CoRh5S8 (F-43m) by ML-r2SCAN meta-GGA -> enthalpy of formation -0.5 eV/atom
ZrO2 with a largely disordered Zr3Rh metal gate by ML-r2SCAN meta-GGA (remark: a learned potential made the glass) -> work per unit area to separate the interface without relaxation 4.3 J/m^2
In31RuTe16S32 (Cm) by ML-r²SCAN+rVV10 (remark: without LO-TO splitting) -> maximum zone-center phonon frequency (no LO-TO splitting) 352 cm^-1
(11-26)-oriented rhombohedral Ag2Br6PbSn surface (R3) by ML-r²SCAN+rVV10 -> E_surf 0.2 J/m^2
Ni(111)/ZrSe2 monolayer by ML-r²SCAN+rVV10 -> energy per unit area to separate the interface into unrelaxed slabs 1.3 J/m^2
tetragonal Al4Co2Ru (I4/mmm) by ML-r2SCAN meta-GGA -> incompressibility 161 GPa
orthorhombic CuPbSe3Yb (Cmcm) by ML-r²SCAN, quasi-harmonic to first order -> average linear CTE at 300 K (r2SCAN) 17 10⁻⁶/K
TiAl3 on AlGaN2(0001) by ML-r2SCAN meta-GGA -> areal energy density of the interface 0.1 J/m^2
BiCuOW (P4/nmm) by ML-r2SCAN meta-GGA (remark: without LO-TO splitting) -> maximum zone-center phonon frequency (no LO-TO splitting) 481 cm^-1
monoclinic AcFIO6P (P21/c) by ML-r²SCAN+rVV10 -> incompressibility 54 GPa
ZrO2 with a Ga3Zr metal gate by ML-r2SCAN meta-GGA (remark: a learned potential made the glass; this method failed a lab check) -> effective work function 3.9 eV
TaS3(10-2)/ZrSiO4(100) interface by ML-r²SCAN+rVV10 with HSE06 band edges (remark: this method failed a lab check) -> electron barrier height 2.6 eV
amorphous Zn38N36Mg26 oxide by ML-r²SCAN+rVV10 (remark: a learned potential made the glass) -> Young's modulus (Y) 73 GPa
(100)-oriented tetragonal Ni6TiW surface (P4/mmm) by an ML model of the study of adsorption in HSE06+D4 (starting from r²SCAN's structures) -> HSE06+D4 adsorption energy of hydrogen -1.1 eV
(010)-oriented triclinic Ca20Ge9O44Zr3 surface (P1) by ML-r2SCAN meta-GGA -> E_surf 1.1 J/m^2
PdTe(10-10) on Te2SO7(010) by ML-r²SCAN+rVV10 (remark: this method failed a lab check) -> work of separation W_sep 0.2 J/m^2
GaP(100)/Ru interface by ML-r2SCAN meta-GGA -> areal energy density of the interface 1.1 J/m^2
monoclinic C14H12ClNO (Pc) by ML-r²SCAN+rVV10 -> modulus of rigidity 5 GPa
orthorhombic GaGeP (Imm2) by ML-r²SCAN+rVV10, quasi-harmonic to first order -> average linear CTE at 300 K (r2SCAN) 6 10⁻⁶/K
P4/nmm BiOI(001) on I4/mmm Ca4Sb2O(001) by ML-r²SCAN+rVV10 with HSE06 band edges -> valence band offset (film relative to the substrate) -2.6 eV
tetragonal As8BaGe6In2Mo3 (P4/nmm) by ML-r²SCAN+rVV10 -> incompressibility 80 GPa
Yb3Si5(10-11) on Al(100) by ML-r²SCAN+rVV10 (remark: this method failed a lab check) -> work of separation W_sep 1.8 J/m^2
Ni on diamond(001) by ML-r²SCAN with HSE06 band edges (remark: this method failed a lab check) -> electron barrier height 4.5 eV
tetragonal FeSn2Tl (I-42d) by ML-r2SCAN meta-GGA -> modulus of rigidity 16 GPa
monoclinic As2Ba2Mn2O (C2/m), As-on-Mn antisite (As_Mn) by ML-r²SCAN with HSE06 band edges (remark: further charges may be stable) -> (0/+) charge transition level above the VBM 0.7 eV
La0.5Bi0.5LuO3/SrHfO3 on a (001) KTaO3 substrate by an ML model of a dielectric-dependent hybrid+SOC (remark: this method failed a lab check) -> valence band offset (first layer relative to the second layer) 1.5 eV
orthorhombic CoP4 (Pnnm), neutral vacant P site (Va_P), P-rich by ML-r2SCAN meta-GGA -> formation energy E_f 1.9 eV
orthorhombic BrLa3O4 (Cmcm) by ML-r2SCAN meta-GGA -> me* 0.6 m₀
hexagonal GeP2Zr6 (P-62m) by ML-r2SCAN meta-GGA (remark: without LO-TO splitting) -> maximum zone-center phonon frequency (no LO-TO splitting) 324 cm^-1
Al2O3 with a crystalline BaTa metal gate by ML-r2SCAN meta-GGA (remark: a learned potential made the glass) -> work per unit area to separate the interface without relaxation 2.6 J/m^2
SnTe2 bilayer by ML-r²SCAN+rVV10 (remark: this method failed a lab check) -> ideal work of separation 0.32 J/m^2
trigonal ordered Hf0.75Zr0.25As (P3m1) by ML-r2SCAN meta-GGA -> Drude plasma frequency 2.9 eV